Surrogate-model predictions (not calculations):

ML-r2SCAN gives Br in Rh at 700 K an intergranular segregation free energy of -1.4 eV.

ML-r2SCAN predicts that Ti alloyed with Be (T = 550 K) has an intergranular segregation free energy of -0.4 eV.